These calculated values have been blurred a little, so none is exact.

For a system consisting of H in an interfacial interstitial site of the Si-on-Si0.75Ge0.25(001) heterostructure (1.66×10¹⁴ per cm²) (remark: the alloy is an ordered stand-in), the approximate HSE06 energy of the interstitial configuration at the interface, measured from the primary interface site is 0.01 eV.
For boron sitting on gallium or indium sites where the In0.5Ga0.5P layer meets the underlying GaAs(001) (1.56×10¹⁴ per cm²), we find the approximate HSE06 energy change on moving the impurity from the main interface site to the Ga site in the first atomic layer of In0.5Ga0.5P to be about 0.01 eV.
Approximate r2SCAN predicts the energy change on moving from the main interface site to an interstitial site in the interior of Si0.5Ge0.5 for the O interstitial at the interface between Si0.5Ge0.5 and the Ge(001) substrate (1.55×10¹⁴ per cm²) (remark: the alloy is an ordered stand-in) to be about 0.0 eV.
Approximate r2SCAN site energy when replacing nitrogen in the interior of GaN, with the main interface site taken as zero for the AlN/GaN(0001) heterostructure with an interfacial N atom replaced by Sb (2.85×10¹⁴ per cm²): 0.04 eV.
For the In0.5Al0.5P/In0.5Ga0.5P(001) heterostructure with an interfacial P atom replaced by Sb (1.55×10¹⁴ per cm²), approximate r2SCAN gives the site energy for P-site substitution in the third atomic plane of In0.5Ga0.5P (referenced to the main interfacial site) as about 0.00 eV.
Approximate r2SCAN | Ge in place of Al or Ga at the interface of Al0.25Ga0.75N on GaN(0001) (2.85×10¹⁴ per cm²) | site energy for Ga-site substitution in the third atomic plane of GaN (referenced to the main interfacial site) | about 0.04 eV
The table lists the approximate r2SCAN ΔE vs. main interface site (Si site, atomic layer 5 of Si) for In in place of Ge or Si at the interface of Si0.75Ge0.25 on Si(110) (1.19×10¹⁴ per cm²) (remark: the alloy is an ordered stand-in) as 0.12 eV.
System: Mn in place of Ga or In at the interface of In0.25Ga0.75As on GaAs(001) (1.56×10¹⁴ per cm²); functional: approximate r2SCAN; relative energy (Ga site in the 2nd atomic layer of In0.25Ga0.75As vs. main interface site): -0.04 eV.
System: S in place of Ge or Si at the interface of Si0.5Ge0.5 on Si(001) (1.69×10¹⁴ per cm²) (remark: the alloy is an ordered stand-in); functional: approximate r2SCAN; site energy when replacing silicon in the interior of Si0.5Ge0.5, with the main interface site taken as zero: about 0.14 eV.
Property: energy change on moving the impurity from the main interface site to the As site in the first atomic layer of In0.5Al0.5As; system: tellurium sitting on arsenic or phosphorus sites where the In0.5Al0.5As layer meets the underlying InP(001) (1.43×10¹⁴ per cm²); approximate r2SCAN value: 0.04 eV.
The predicted energy of the interstitial configuration at the interface, measured from the primary interface site for the Cu interstitial at the interface between Si0.5Ge0.5 and the Si(111) substrate (1.95×10¹⁴ per cm²) (remark: another sort of site lies lower; the alloy is an ordered stand-in), using approximate HSE06, is about 0.04 eV.
The entry for Te in place of N at the interface of AlN on GaN(0001) (2.85×10¹⁴ per cm²) records the approximate HSE06 site energy when replacing nitrogen in the interior of GaN, with the main interface site taken as zero as about -0.06 eV.
The approximate r2SCAN number for the site energy when replacing antimony in the interior of GaSb, with the main interface site taken as zero of Bi in place of Sb at the interface of InAs on GaSb(001) (1.33×10¹⁴ per cm²) is 0.01 eV.
The energy on the substitutional site in the interior of Si relative to the main interface site obtained with approximate HSE06 for C_Ge or C_Si at the interface between Si and the Si0.75Ge0.25(001) substrate (1.66×10¹⁴ per cm²) (remark: the alloy is an ordered stand-in) is 0.1 eV.
For a system consisting of In0.5Al0.5As on In0.5Ga0.5As(001) with Cu incorporated interstitially at the interface (1.44×10¹⁴ per cm²), the approximate HSE06 energy change on moving from the main interface site to an interstitial site in the interior of In0.5Ga0.5As is about -0.09 eV.
In the case of substitutional Zn on Ge or Si sites at the Si0.5Ge0.5/Si(110) interface (1.19×10¹⁴ per cm²) (remark: the alloy is an ordered stand-in), the energy change on moving the impurity from the main interface site to the Ge site in the first atomic layer of Si0.5Ge0.5 from approximate r2SCAN is 0.11 eV.
The value we adopt for the approximate r2SCAN site energy for Ga-site substitution in the third atomic plane of GaAs (referenced to the main interfacial site) of boron sitting on gallium or indium sites where the In0.25Ga0.75As layer meets the underlying GaAs(001) (1.56×10¹⁴ per cm²) is 0.04 eV.
As for GaAs on Ge(110) with Bi incorporated on Ge sites at the interface (1.46×10¹⁴ per cm²), the energy on the substitutional site in the interior of Ge relative to the main interface site with approximate r2SCAN comes out at about 0.0 eV.
